ML-r2SCAN+U gives PbAu₂FeO₆ (Pc, #7) a maximum on-site magnetic moment of 3.81 μ_B.
ML-r2SCAN meta-GGA gives BaNiMgWO6 (F-43m) an electronic polarizability of 15.7 Å³ per formula unit.